Surrogate-model predictions

We ran ML-predicted r2SCAN+rVV10 on P63mc BeO(11-20) on P212121 GeF2(011) and found that its work of separation is 0.8 J/m². When I4/mcm CoSn2(110) on R-3m BaGeF6(11-20) is calculated with ML-predicted r2SCAN+rVV10 (remark: this method failed a lab check: work of separation), the work of separation is 0.3 J/m².